Li1 Mn2 O4 (Imma) | ML-r²SCAN+U shifted to the HSE06 gap | refractive index at long wavelengths: 2.32
Pt2 S6 Sn1 (C2/m) | ML-r²SCAN+rVV10 | Young's modulus: 66 GPa
Ca3Zr4Ti3N10 (Pmmn) | ML-r2SCAN meta-GGA | Debye temperature: 718 K
Cu10 Hf3 S15 Se1 (P4/mmm) | ML-r²SCAN+rVV10 | colour CIELAB (L*): 56.4
Ga2 Rh1 Tl1 (Cmcm) | ML-r2SCAN meta-GGA | width of hyperbolic range: 0.000 eV
Cr1 Ga2 La4 (C2/m) | ML-r2SCAN meta-GGA | reflectance (633 nm): 57.8 %
Sc3CoRh4 (R-3m) | ML-r2SCAN meta-GGA | reflectance (633 nm): 54.7 %
CdSbH$_{10}$C$_{8}$O$_{5}$ (Cm) | ML-r2SCAN meta-GGA | zero point energy: 192 meV/atom
Hf1 O4 Pt1 (P2/c) | ML-HSE06 hybrid DFT | birefringence: 0.161
Cr3Fe2Cu4O13 (Cmcm) | ML-r²SCAN+U | distance to the next conduction band of its spin: 0.01 eV
O2 Sr1 (Pna2$_{1}$) | ML-r2SCAN meta-GGA | largest longitudinal g: 21 mV m/N
Fe1 Mg4 Pt1 Ru2 (R$\bar{3}$m) | ML-r2SCAN meta-GGA | absorption of a small sphere in water (400 to 700 nm): 17.5 μm²/μm³